Estimated by a model fitted to DFT

According to ML-estimated r2SCAN+rVV10, a cubic FeRh(100)/tetragonal Hf5Te4(110) junction has an interfacial work of separation of 2.07 J m-2.
According to ML-estimated r2SCAN+rVV10, I4/mmm In(101) on Pm-3m YPd3(100) has an interfacial work of separation of 3.07 J m-2.